Surrogate-model predictions

Q: What does ML-estimated HSE06 give for an extra O atom between lattice sites and Ba on the Hf sublattice on neighbouring sites in monoclinic HfO2 (P21/c)?
A: The energy lowering upon pairing, Ba_Hf(0) + O_i(+1) → Ba_Hf–O_i(+1) is 1.53 eV.

Task: estimate the ML-estimated HSE06 result for Ge at a Ti site next to Mg at a Ti site in anatase TiO2.
Answer: defect-pair binding energy for Ge_Ti(0) + Mg_Ti(0) → Ge_Ti–Mg_Ti(0) 0.28 eV

Task: estimate the ML-HSE06 result for a nearest-neighbor pair of interstitial manganese and carbon substituting for oxygen in rhombohedral LaAlO3 (R-3c).
Answer: binding energy (positive if they attract) (Fermi level at mid-gap) 1.92 eV

Task: estimate the estimated HSE06 result for an O atom occupying a Si site beside N substituting for Si in 4H-SiC (P63mc) (remark: shallow levels aren't counted).
Answer: (0/-1) level measured from the valence band maximum 2.4 eV

Q: What does ML-predicted HSE06 give for a Si atom occupying an As site beside a F atom occupying an As site in ZB GaAs?
A: The binding energy at E_F = mid-gap is 0.65 eV.

Task: estimate the ML-HSE06 result for P at a site normally held by Al next to substitutional Ca on the Al site in 2H-AlN.
Answer: binding energy at E_F = the conduction band's bottom -0.36 eV

Task: estimate the ML-predicted HSE06 result for W at a Zr site beside a Ti_Zr substitution in baddeleyite (ZrO2) (remark: shallow levels aren't counted).
Answer: transition level above valence band (+3/+2) 0.1 eV

Q: What does ML-estimated HSE06 give for Al at a site normally held by Si immediately neighbouring a vacancy on the Si sublattice in α-quartz SiO2?
A: The binding energy of the neutral pair is 1.82 eV.

Q: What does ML-estimated HSE06 give for a nearest-neighbor pair of a Li atom occupying a Mo site and substitutional Ca on the Mo sublattice in 2H-MoS2 (remark: shallow levels aren't counted)?
A: The distance of the 0/-1 level below the conduction band is 1.2 eV.

Task: estimate the ML-estimated HSE06 result for a complex of Cu substituting for Si and Ti at a site normally held by Hf at nearest-neighbour separation in hafnon, HfSiO4 (remark: shallow levels aren't counted).
Answer: transition level above valence band (0/-1) 1.47 eV

Q: What does surrogate HSE06 give for Ti at a W site next to a vacant S site in bulk 2H-WS2 (remark: shallow levels aren't counted)?
A: The transition level below conduction band (-1/-2) is 0.77 eV.

Q: What does estimated HSE06 give for the 1NN complex of the Ni interstitial with C on the Al sublattice in θ-Al2O3?
A: The binding energy of the pair in charge state -4 is 2.87 eV.

Q: What does ML-predicted HSE06 give for Zr substituting for In next to a Ni interstitial in bixbyite In2O3 (Ia-3) (remark: shallow levels aren't counted)?
A: The +3/+2 thermodynamic level (from VBM) is 1.69 eV.

Q: What does surrogate HSE06 give for a complex of the Na_Ga substitutional defect and C occupying one Ga site at nearest-neighbour separation in wurtzite GaN?
A: The binding energy (positive if they attract) (C_Ga(+2) + Na_Ga(0) → C_Ga–Na_Ga(+2)) is 1.6 eV.

Q: What does surrogate HSE06 give for a complex of Na on the In site and O in place of one P atom in zinc-blende InP?
A: The binding energy (positive if they attract) (Fermi level at the valence band's top) is 1.28 eV.

Task: estimate the surrogate r2SCAN result for the Cr interstitial with charge +1 in quartz-type GeO2.
Answer: activation energy for migration 0.32 eV